A fitted model's guesses for known or invented materials (not first-principles results):

Task: estimate the ML-r²SCAN+rVV10 result for a (01-12)-oriented surface of rhombohedral S2SeSm4 (R-3m, #166).
Answer: work function Φ 2.80 eV

Task: estimate the ML-r2SCAN result for a (10-10)-oriented surface of trigonal Bi3C4Mn6Zr5 (P3m1, #156).
Answer: work function Φ 3.76 eV

Q: What does ML-r²SCAN+rVV10 give for a (21-31)-oriented surface of rhombohedral Br12CuNp6 (R-3, #148)?
A: The work function Φ is 3.52 eV.

Q: What does ML-r²SCAN+rVV10 give for a (310)-oriented surface of monoclinic Sc6SeTe2 (C2/m, #12)?
A: The work function Φ is 3.39 eV.

Q: What does ML-r2SCAN give for a (112)-oriented surface of tetragonal NiRe (P4/mmm, #123)?
A: The work function Φ is 4.70 eV.

Task: estimate the ML-r²SCAN+rVV10 result for a (201)-oriented surface of orthorhombic Re3Sc4Se (Cmmm, #65).
Answer: work function Φ 3.68 eV

Q: What does ML-r2SCAN give for a (11-2)-oriented surface of monoclinic Gd3P4Zn2 (C2/m, #12)?
A: The work function Φ is 3.77 eV.

Q: What does ML-r²SCAN+rVV10 give for a (10-10)-oriented surface of hexagonal Gd3IrTe2 (P6_3/m, #176)?
A: The work function Φ is 3.58 eV.